Output of a DFT surrogate

Ca2Ga2Se2S3 (P-3m1), at 300 K | ML-r2SCAN+rVV10 | median speed (heat carriers): 2.30 km/s
orthorhombic copper magnesium palladium oxide CuMgPdO4 (Imma, No. 74), at 300 kelvin | ML-r2SCAN+U | median speed (heat carriers): 3.33 km/s
Y4Te5Se (C2/m), at 300 K | ML-r2SCAN+rVV10 | median speed (heat carriers): 1.67 km/s
orthorhombic zinc cadmium mercury sulfide ZnCdHg2S4 (C222, No. 21), at 300 kelvin | ML-r2SCAN+rVV10 | median speed (heat carriers): 1.38 km/s
orthorhombic yttrium cadmium gallium arsenide YCdGa2As5 (Pna2_1, No. 33), at 300 kelvin | ML-r2SCAN+rVV10 | median speed (heat carriers): 2.06 km/s
CuSO4 (P21/m), at 300 K | ML-r2SCAN | median speed (heat carriers): 2.34 km/s
TaVO4 (Pmn21), at 300 K | ML-r2SCAN+U | median speed (heat carriers): 3.06 km/s
monoclinic Zr3PdSe2O13 (C2/c, No. 15), at 300 kelvin | ML-r2SCAN | median speed (heat carriers): 2.98 km/s
triclinic Ti7GeO16 (P-1, No. 2), at 300 kelvin | ML-r2SCAN | median speed (heat carriers): 3.99 km/s
Mg2Hg3Au5N5 (Ibam), at 300 K | ML-r2SCAN | median speed (heat carriers): 1.41 km/s
rhombohedral lutetium scandium oxide LuScO3 (R-3, No. 148), at 300 kelvin | ML-r2SCAN | median speed (heat carriers): 3.14 km/s
hexagonal calcium magnesium zinc oxide CaMgZnO3 (P6_3/m, No. 176), at 300 kelvin | ML-r2SCAN | median speed (heat carriers): 3.32 km/s
orthorhombic francium copper zirconium selenide FrCuZrSe3 (Cmcm, No. 63), at 300 kelvin | ML-r2SCAN+rVV10 | median speed (heat carriers): 1.84 km/s
monoclinic Zn3(LuO3)(PO4) (Cm, No. 8), at 300 kelvin | ML-r2SCAN | median speed (heat carriers): 2.34 km/s
rhombohedral CaLa2V3NiO11 (R-3m, No. 166), at 300 kelvin | ML-r2SCAN+U | median speed (heat carriers): 3.04 km/s
Mg4Al2Si2O11 (C2), at 300 K | ML-r2SCAN | median speed (heat carriers): 4.92 km/s
tetragonal K2CaMgBi2 intermetallic (P-4m2, No. 115), at 300 kelvin | ML-r2SCAN+rVV10 | median speed (heat carriers): 1.54 km/s
Zn2Mo3O8 (P63mc), at 300 K | ML-r2SCAN+U | median speed (heat carriers): 3.39 km/s
hexagonal Ca5(AsO4)3Cl (P6_3/m, No. 176), at 300 kelvin | ML-r2SCAN | median speed (heat carriers): 2.58 km/s
rhombohedral magnesium aluminum tin oxide MgAl2SnO6 (R3, No. 146), at 300 kelvin | ML-r2SCAN+U | median speed (heat carriers): 4.64 km/s
rhombohedral Ni2PdGeO6 (R3, No. 146), at 300 kelvin | ML-r2SCAN+U | median speed (heat carriers): 3.87 km/s
orthorhombic magnesium tin selenide MgSnSe (Pnma, No. 62), at 300 kelvin | ML-r2SCAN | median speed (heat carriers): 1.71 km/s
triclinic EuB7N3O7 (P1, No. 1), at 300 kelvin | ML-r2SCAN | median speed (heat carriers): 4.02 km/s
rhombohedral Cs2PaIO6 (R3m, No. 160), at 300 kelvin | ML-r2SCAN | median speed (heat carriers): 1.99 km/s